Crystal	Space group	Theory	Room-temperature resistivity [μΩ cm]
Y5Ta5Sn6Ge4N20	#162	ML-r²SCAN	35.3